Approximate values from a learned model for materials that may not exist (not first-principles results).

We ran ML-r²SCAN on Ti2TaZn (space group P4/mmm) and found that its free-carrier plasma frequency is 4.03 eV.

When LaMgPt2Si2 (space group P-3m1) is calculated with ML-r²SCAN, the free-carrier plasma frequency is 5.24 eV.

When cubic Ga6 Pd7 Zr4 (space group Im-3m) is calculated with ML-r²SCAN, the free-carrier plasma frequency is 2.46 eV.

We ran ML-r²SCAN on tetragonal Bi4 Ge7 Ru32 Zn1 (space group P4/mmm) and found that its free-carrier plasma frequency is 3.55 eV.

When monoclinic Ir1 La2 Ni1 (space group P2_1/m) is calculated with ML-r²SCAN, the free-carrier plasma frequency is 4.10 eV.

When rhombohedral P2 Ta1 Te6 (space group R3) is calculated with ML-r²SCAN+rVV10, the free-carrier plasma frequency is 1.71 eV.

When tetragonal Mo1 P4 V4 (space group I4/m) is calculated with ML-r²SCAN, the free-carrier plasma frequency is 2.52 eV.

When Co2AlC (space group P4/mmm) is calculated with ML-r²SCAN, the free-carrier plasma frequency is 4.07 eV.

We ran ML-r²SCAN on TaRh4Pt (space group F-43m) and found that its free-carrier plasma frequency is 5.01 eV.

We ran ML-r²SCAN on rhombohedral Eu4 S3 (space group R-3m) and found that its r2SCAN plasma frequency is 0.84 eV.

When Sr3Rh4Zn2W2 (space group P4/mmm) is calculated with ML-r²SCAN, the free-carrier plasma frequency is 2.98 eV.

When Dy2InGe2 (space group P4/mbm) is calculated with ML-r²SCAN, the r2SCAN plasma frequency is 3.62 eV.

We ran ML-r²SCAN+rVV10 on monoclinic Sb1 Se2 Te3 Y6 (space group C2/m) and found that its free-carrier plasma frequency is 3.38 eV.

When rhombohedral As4 Ca7 Co2 Ge1 (space group R-3m) is calculated with ML-r²SCAN, the free-carrier plasma frequency is 1.26 eV.

When triclinic Ir1 Li2 Mg4 Ru1 (space group P1) is calculated with ML-r²SCAN, the r2SCAN plasma frequency is 3.73 eV.

We ran ML-r²SCAN on monoclinic Ag1 Ba2 Ge3 Zn4 (space group Cm) and found that its free-carrier plasma frequency is 3.19 eV.